ML estimates for known or invented materials (not simulated directly)

## orthorhombic Co₂Hf₂Rh₃ [Cmmm]
ML-r2SCAN results
elastic constant (C13): 151 GPa

## trigonal AgO₆PW [P3̄1c]
ML-r2SCAN results
elastic constant (C13): 38 GPa

## LaZn3Ga4 [P4/mmm]
ML-r2SCAN results
elastic constant (C13): 59 GPa

## MgP2 [Pna21]
ML-r2SCAN results
elastic constant (C13): 38 GPa

## tetragonal In₂MgRh [I4/mmm]
ML-r2SCAN results
elastic constant (C13): 63 GPa

## La3Cr3Sb3Ir2N4 [P-4]
ML-r2SCAN results
elastic constant (C13): 75 GPa

## orthorhombic Al₂GaLaPd [Imm2]
ML-r2SCAN results
elastic constant (C13): 73 GPa

## trigonal Ag₆Al₁₀AsMn₃Zr [P3̄m1]
ML-r2SCAN results
elastic constant (C13): 57 GPa

## monoclinic AuNbS₄ [P2/m]
ML-r2SCAN results
elastic constant (C13): 17 GPa

## CdI2 [P-62m]
ML-r2SCAN+rVV10 results
elastic constant (C13): 8 GPa

## hexagonal Mg₂MnNb₆ [P6̄2m]
ML-r2SCAN results
elastic constant (C13): 88 GPa

## K2RuO3(OH)2 [P212121]
ML-r2SCAN results
elastic constant (C13): 18 GPa

## Sr2TaN3 [Cmce]
ML-r2SCAN results
elastic constant (C13): 60 GPa

## triclinic Cu₂NiO₁₈Pd₃Te₃ [P1̄]
ML-r2SCAN+U results
elastic constant (C13): 91 GPa

## orthorhombic AgAlSTe [I2₁2₁2₁]
ML-r2SCAN+rVV10 results
elastic constant (C13): 49 GPa

## orthorhombic CaGaH₅ [Pnma]
ML-r2SCAN results
elastic constant (C13): 19 GPa